# ML estimates for real and hypothetical materials

With ML-r²SCAN+rVV10, we obtain for the (20-1) surface of PtY3Te2 (space group C2/m) a vacuum work function of 3.81 eV.
Calculations on the (011) surface of Hf2Zr3Ga4 (space group P21/c) with ML-r²SCAN yield a vacuum work function of 3.89 eV.